# Values estimated by a neural network for possibly hypothetical materials (not simulated directly)

We ran ML-r²SCAN shifted to the HSE06 gap on SnC2H6F2 [P21/c] and found that its n (E ∥ c, λ = 589 nm) is 1.7. When Ba₃Sr₁₅Ca₃Mg₇Ir₄ [C2/m] is calculated with ML-r2SCAN, the reflectance at a wavelength of 450 nm is 47 %.